Estimated by a model fitted to DFT

IrO₂(101)/BeO₂H₂(011) interface / ML-estimated r²SCAN+rVV10 (remark: this method failed a lab check: work of separation) / work per unit area to separate the interface into two free surfaces 1.4 J/m2